Estimates, from a fitted model

Table. ML-estimated highest zone-center phonon frequency [cm⁻¹].
KNb$_4$SbMo$_2$O$_{16}$ | 931
Br2C6H4MnO2 (P21) | 3295
AlCsTe$_3$O$_8$ | 847
FeNaIO$_2$F$_5$ | 776
ErZnO3 (P63cm) | 659
TaGeSe | 271
LaRhSi (lanthanum rhodium silicide) | 353
Tl2PbCl4 | 178
SrEu$_3$Sn$_{15}$S$_{19}$ (strontium europium tin sulfide) | 264
NCl$_3$ (trichloramine) | 995
Mn2CoRu4O11 | 669
Ba2Co0.6Mn0.4S3 | 363
Zn$_6$S$_5$Se | 331
CuSb$_2$F$_{12}$ (copper(II) hexafluoroantimonate) | 739
CuAuN$_2$ (copper gold nitride) | 1004
Rb$_{12}$Ce$_2$Zn$_3$Cl$_{24}$ (rubidium cerium zinc chloride) | 280
Ca$_2$SO$_4$ | 1046
Zr$_3$Te$_4$ (zirconium telluride) | 220
Ba2.7Co0.3MgP2O9 | 1100
intermetallic BaIn$_2$ | 136
CaReH9 | 2088
intermetallic Ga$_6$Ba | 226
ordered K$_{0.5}$Li$_{0.5}$C | 2059
Sr$_2$OTe | 378
NCl$_4$F | 1302
TiN2 | 872
Na3SmCl6 | 260
Ba$_2$Pt$_{0.97}$Te$_{0.712}$Ir$_{0.178}$O$_6$ | 741
As$_2$Pd$_3$O$_8$ | 871
intermetallic Ce$_3$Sn$_4$ | 184
La$_2$Nd$_3$Ti$_9$O$_{23}$ (lanthanum neodymium titanium oxide) | 748
Eu$_2$FeH$_6$ (europium iron hydride) | 1572